Estimated by a model fitted to DFT

4H-SiC, Ti on interstitial sites with charge +1 | surrogate r2SCAN | migration barrier 2.79 eV
polar orthorhombic HfO2, vacancy-mediated Cu_Hf (V_Hf partner), q = -6 | ML-r2SCAN | migration barrier 2.29 eV
α-Al2O3, interstitial Ag atoms in the 0 charge state | ML-estimated r2SCAN | rate-limiting migration barrier 1.26 eV
Cu2O [Pn-3m], migration of interstitial Hf, cuprite, charge +4 | ML-estimated r2SCAN | hopping barrier for long-range diffusion 1.28 eV